Surrogate-model predictions

crystal	functional	remark	result
Ni(111) bonded to TaN-terminated ε-TaN-type TaN(0001)	ML-estimated r2SCAN+rVV10	this method has passed no lab check, and failed one on pairs that react	ideal work of separation (W_sep) 2.8 J/m²
SmRh(110) (Pm-3m) with a Ni(110) (Fm-3m) overlayer	ML-estimated r2SCAN+rVV10	-	separation work 3.59 J/m²
AcCl3(10-10) (P63/m) with a LaSb(100) (Fm-3m) overlayer	ML-estimated r2SCAN+rVV10	this method failed a lab check: work of separation	separation work 0.38 J/m²
NiGe(011) (Pnma) with a Sr2Ru3O10(100) (C2/m) overlayer	ML-estimated r2SCAN+rVV10	-	separation work 1.82 J/m²